Machine-learning estimates, not calculations

diamond cubic Si, K substituting for Si paired with Te replacing a Si atom
functional: ML-estimated HSE06
binding energy (positive if they attract) (Fermi level at the conduction band's bottom): 2.12 eV

baddeleyite-type HfO2, Lu atom occupying a Hf site paired with an extra, interstitial Na atom
functional: surrogate HSE06
E_B (neutral): 5.35 eV